Surrogate-model predictions

Formula	Method	Remark	Work of separation [J/m^2]
Ce(111) on O-ended PdCoO2(0001) (delafossite structure)	ML-estimated r²SCAN+rVV10	this method has passed no lab check, and failed one on pairs that react	5.19